Machine-learning estimates for real and hypothetical materials (not first-principles results):

CoIn2 on AlN(0001) was studied in ML-r²SCAN with HSE06 band edges (remark: this method failed a lab check), where its n-SBH equals 2.00 eV.
Within ML-r2SCAN meta-GGA, a neutral V_Si center in C36 Si35 Sn1 (P3m1) (Si-rich limit) is found to have an energy of formation of 5.35 eV.